Neural-network predictions for materials that may not exist

GaN/In0.375Ga0.625N on GaN(0001); ML-HSE06 + SOC (remark: this method failed a lab check); ΔEv (first layer relative to the second layer) -0.41 eV
Al0.6875In0.3125P/In0.3125Al0.5625Ga0.125As (substrate: GaAs(110)); ML-HSE06 + SOC (remark: this method failed a lab check); ΔEv (first layer relative to the second layer) -0.67 eV
Zn0.4375Cd0.5625Se/In0.375Al0.625As0.5Sb0.5 on In0.625Ga0.375P(001); ML-HSE06 + SOC (remark: this method failed a lab check); ΔEv (first layer relative to the second layer) -1.25 eV
silicon/Al0.375In0.625As (substrate: GaSb(001)); ML-HSE06 + SOC (remark: this method failed a lab check); ΔEv (first layer relative to the second layer) 0.33 eV